A fitted model's guesses for possibly hypothetical materials (not simulated directly).

| formula | method | remark | electron barrier [eV] |
|---|---|---|---|
| Pt on N-terminated diamond(111) | ML-r2SCAN with HSE06 band edges | this method failed a lab check | 1.6 |
| WB2/6H-SiC(0001) Schottky junction | ML-r2SCAN with HSE06 band edges | this method failed a lab check | 0.7 |
| RhSn on diamond(001) | ML-r2SCAN with HSE06 band edges | this method failed a lab check | 4.6 |
| Ta3B4 on AlGaAs2(110) | ML-r2SCAN with HSE06 band edges | this method failed a lab check | 0.7 |
| LaSe/SiGe(110) Schottky junction | ML-r2SCAN with HSE06 band edges | this method failed a lab check | 0.9 |
| PtBi2/c-BN(001) Schottky junction | ML-r2SCAN with HSE06 band edges | this method failed a lab check | 3.0 |
| YZn3/AlN(0001) Schottky junction | ML-r2SCAN with HSE06 band edges | this method failed a lab check | 2.5 |
| NbNi3/In2AsP(110) Schottky junction | ML-r2SCAN with HSE06 band edges | this method failed a lab check | -0.1 |
| CoGa3/CdS(0001) Schottky junction | ML-r2SCAN with HSE06 band edges | this method failed a lab check | 0.1 |
| VCoSi/CdSe(0001) Schottky junction | ML-r2SCAN with HSE06 band edges | this method failed a lab check | -0.4 |
| PdSi/O-terminated diamond(100) Schottky junction | ML-r2SCAN with HSE06 band edges | this method failed a lab check | 3.0 |
| Ru2Si/GaAs(100) Schottky junction | ML-r2SCAN with HSE06 band edges | this method failed a lab check | 0.7 |
| Ti2Ga/AlN(10-10) Schottky junction | ML-r2SCAN with HSE06 band edges | this method failed a lab check | 2.3 |
| MoN/Si(111) Schottky junction, with In segregated at the interface | ML-r2SCAN with HSE06 band edges | this method failed a lab check | 0.5 |
| NiAl/InAlP2(001) Schottky junction | ML-r2SCAN with HSE06 band edges | this method failed a lab check | 1.1 |
| Mo2B/InGaP2(110) Schottky junction | ML-r2SCAN with HSE06 band edges | this method failed a lab check | 0.7 |
| Lu/6H-SiC(000-1) Schottky junction | ML-r2SCAN with HSE06 band edges | this method failed a lab check | 1.6 |
| BaGe on c-BN(110) | ML-r2SCAN with HSE06 band edges | this method failed a lab check | 1.5 |
| Zr3Au/c-BN(110) Schottky junction | ML-r2SCAN with HSE06 band edges | this method failed a lab check | 3.1 |
| Zr5Si3 on Ge(111) | ML-r2SCAN with HSE06 band edges | this method failed a lab check | 0.5 |
| TiRh3/CdZnTe2(110) Schottky junction | ML-r2SCAN with HSE06 band edges | this method failed a lab check | 0.6 |
| Ni2In3/H-terminated diamond(111) Schottky junction | ML-r2SCAN with HSE06 band edges | this method failed a lab check | 4.8 |
| PtGe on c-BN(110) | ML-r2SCAN with HSE06 band edges | this method failed a lab check | 2.7 |
| VCoSi/3C-SiC(100) Schottky junction | ML-r2SCAN with HSE06 band edges | this method failed a lab check | 0.4 |